Surrogate-model predictions for known or invented materials (not calculations).

β-lithium orthovanadate was studied in ML-r²SCAN, where its effective mass of the electron polaron equals 14.0 mₑ.